These calculated values have been blurred a little, so none is exact

When a single Si atom replacing Ga directly beside N substituting for O in crystalline InGaZnO4, with Ga and Zn ordered in rows is calculated with approximate HSE06 (remark: the host may rearrange around N_O(+2)), the energy released by the reaction N_O(+2) + Si_Ga(+1) → N_O–Si_Ga(+3) is -0.46 eV.
When the Hf vacancy and the Si-on-Hf substitution on neighbouring sites in hafnon, HfSiO4 is calculated with approximate HSE06, the binding energy of the pair in charge state 0 is 2 eV.
We ran approximate HSE06 on Zr substituting for Hf and a single Y atom replacing Hf side by side in polar orthorhombic HfO2 (remark: the host may rearrange around Y_Hf(+1)) and found that its binding energy at E_F = the host's own trapped hole's level is 0 eV.
We ran approximate HSE06 on the As_Si-O_i complex in alpha-quartz SiO2 and found that its fixed-charge binding energy for As_Si(+1) + O_i(-1) → As_Si–O_i(0) is 2.08 eV.